Estimated by a model fitted to DFT

At the ML-HSE06 level, a P dopant on a N site paired with a Zr dopant on a Ga site (PN–ZrGa) in wurtzite gallium(III) nitride shows an association energy for EF at the CBM (> 0 is attractive) of -0.21 eV.
According to ML-predicted HSE06, an interstitial Mn atom paired with the O self-interstitial (Mnᵢ–Oᵢ) in cubic yttrium(III) oxide (Ia3̄, no. 206) (remark: shallow levels aren't counted) has a (0/1-) thermodynamic transition level above the valence band edge of 3.4 eV.
At the surrogate HSE06 level, an In dopant on a B site paired with the N self-interstitial (In_B–Nᵢ) in h-boron nitride shows an association energy for (In_B–Nᵢ) (q = +1) formed from In_B (q = 0) + Nᵢ (q = +1) (> 0 is attractive) of 0.88 eV.
At the surrogate HSE06 level, a Ca dopant on a Zr site paired with an interstitial Co atom (Ca_Zr–Coᵢ) in monoclinic zirconium oxide shows an association energy for neutral defects (> 0 is attractive) of 5.4 eV.